Estimated by a model fitted to DFT

At the estimated r2SCAN+rVV10 level, a Ga$_2$AsP(001) [zincblende (100)]/tetragonal HfO$_2$(001) junction shows a work of separation of 0.56 J m-2.
At the estimated r2SCAN+rVV10 level, the Cr(110)/TeO$_2$(101) (paratellurite structure) interface (remark: this method failed a lab check: a work of adhesion's change between two substrates) shows a work of separation of 3.49 J m-2.
According to estimated r2SCAN+rVV10, a Ru$_5$Si$_3$(010)/InSe(0001) [P6$_3$/mmc] junction (remark: this method failed a lab check: work of separation) has a work of separation of 0.82 J m-2.
At the estimated r2SCAN+rVV10 level, P63/mmc Mo2GaC(0001) on Fm-3m Al(110) shows a work of separation of 4 J m-2.
According to estimated r2SCAN+rVV10, a LaYO$_3$(100)/La$_2$O$_2$S(0001) junction has a work of separation of 1.56 J m-2.
According to estimated r2SCAN+rVV10, C2/m Pt3Si(110) on Fm-3m Pd(100) has a work of separation of 3.61 J m-2.
According to estimated r2SCAN+rVV10, an AlAs(110)/cubic La$_2$O$_3$(110) junction has a work of separation of 1.88 J m-2.
At the estimated r2SCAN+rVV10 level, R-3c Zr3O(0001) on Pnna BiNbO4(010) (remark: this method failed a lab check: work of separation) shows a work of separation of 2.14 J m-2.
At the estimated r2SCAN+rVV10 level, a Nb$_5$Te$_4$(110)/YB$_{12}$(110) junction shows a work of separation of 1.72 J m-2.
At the estimated r2SCAN+rVV10 level, the Nb(110)/ZrSiO$_4$(101) (zircon structure) interface (remark: this method failed a lab check: a work of adhesion's change between two substrates) shows a work of separation of 1.79 J m-2.
At the estimated r2SCAN+rVV10 level, a PdGe(101)/SiO$_2$(110) [I$\bar{4}$2d] junction (remark: this method failed a lab check: work of separation) shows a work of separation of 1.24 J m-2.
At the estimated r2SCAN+rVV10 level, the W(110)/Ca-terminated CaZrO$_3$(010) (orthorhombic perovskite structure) interface (remark: this method failed a lab check: a work of adhesion's change between two substrates) shows a work of separation of 1.49 J m-2.
At the estimated r2SCAN+rVV10 level, Fm-3m NdSb(100) on Fm-3m CeO2(111) (remark: this method failed a lab check: work of separation) shows a work of separation of 1.17 J m-2.
At the estimated r2SCAN+rVV10 level, P42/nmc HfO2(101) on R-3m Sb2Te2Se(0001) shows a work of separation of 0.35 J m-2.
At the estimated r2SCAN+rVV10 level, Fm-3m Au(111) on Fd-3m MgCu2(100) shows a work of separation of 2.77 J m-2.
According to estimated r2SCAN+rVV10, a LaLuO$_3$(100)/ZnFe$_2$O$_4$(110) junction has a work of separation of 2.68 J m-2.
According to estimated r2SCAN+rVV10, a ZrB$_2$(0001)/AlSb(111)A junction (remark: this method failed a lab check: work of separation) has a work of separation of 2.88 J m-2.
According to estimated r2SCAN+rVV10, P6/mmm TiB2(10-12) on Fd-3m TiW(100) [bcc (100)] has a work of separation of 5.18 J m-2.
At the estimated r2SCAN+rVV10 level, a MnPt(101)/Rb$_2$P$_3$(001) junction (remark: this method failed a lab check: work of separation) shows a work of separation of 0.54 J m-2.
At the estimated r2SCAN+rVV10 level, an In(110)/HfGeO$_4$(001) junction (remark: this method failed a lab check: work of separation) shows a work of separation of 0.46 J m-2.
At the estimated r2SCAN+rVV10 level, I4/mmm MoSi2(001) on P63/mmc MoS2(0001) (remark: this method failed a lab check: work of separation) shows a work of separation of 0.5 J m-2.
According to estimated r2SCAN+rVV10, an AlTi$_4$N$_3$(0001)/NbGa$_3$(112) junction has a work of separation of 4.05 J m-2.
According to estimated r2SCAN+rVV10, P63/mmc Al5C3N(0001) on R-3 MgPSe3(0001) has a work of separation of 0.35 J m-2.
According to estimated r2SCAN+rVV10, a V$_3$B$_4$(112)/Ti$_2$N(110) junction has a work of separation of 4.62 J m-2.